formula & symmetry & case & theory & remark & result \\
\hline
YSb(100) (Fm3̄m) contact on LiF(100) (Fm3̄m) & - & - & ML-r2SCAN+rVV10 with HSE06 band edges & this method failed a lab check & electron barrier 4.94 eV \\
InNbPd₂ & P4/mmm & (001) surface plane & ML-r2SCAN meta-GGA & - & work function 4.03 eV \\
(Y₂O₃)₀.₄₄(La₂O₃)₀.₃₇(Nb₂O₅)₀.₁₉ glass & - & - & ML-r2SCAN+rVV10 & a learned potential made the glass & formation energy -3.63 eV/atom \\
(SiO₂)₀.₅₅(Al₂O₃)₀.₂₀₈(K₂O)₀.₁₃₄(CaO)₀.₁₀₇ glass & - & - & ML-r2SCAN+rVV10 & a learned potential made the glass & density 2.41 g/cm³ \\
Mg₃Se₁₆SiZn₁₂ & I4̄m2 & V_Si & ML-HSE06 hybrid DFT & further charges may be stable & transition level above valence band (0/-1) 0.79 eV \\
thallium(III) iodate (Tl(IO₃)₃) & R3̄ & Sn_Tl & ML-HSE06 hybrid DFT & further charges may be stable & transition level above valence band (+1/0) 3.03 eV \\
ErGeRh & P6̄2m & (112̄1) surface plane & ML-r2SCAN meta-GGA & - & adsorption energy of O by r2SCAN -1.72 eV \\
PbNb2O6 & Pbcn & neutral O vacancy, O-rich & ML-r2SCAN meta-GGA & - & formation energy 5.18 eV \\
trivanadium silicide (V₃Si) & Pm3̄n & interstitial vanadium diffusion, path: the easiest & ML-r2SCAN on a learned potential's paths & - & migration barrier 0.05 eV \\
CuPd(110) on Nb₂O₅(110) & - & - & ML-r2SCAN+rVV10 with HSE06 band edges & - & electron barrier 1.41 eV \\
Ba₂GaIn₂ & C2/m & - & ML-r2SCAN meta-GGA & - & bulk modulus 28.9 GPa \\
Os3Nb on amorphous ZrO2 & - & - & ML-r2SCAN meta-GGA & a learned potential made the glass & unrelaxed work of separation 2.98 J/m² \\